Values estimated by a neural network for real and hypothetical materials (not calculations).

Calculations on Ti₄InCu₄Ag₄Ge₃ [P4/mmm] with ML-DFT-r2SCAN yield an interband contribution to ε2 at 0.75 eV of 35.9.

With ML-r²SCAN+rVV10, we obtain for HfNb₂Te₂ [I4/mmm] an interband contribution to ε2 at 0.75 eV of 23.3.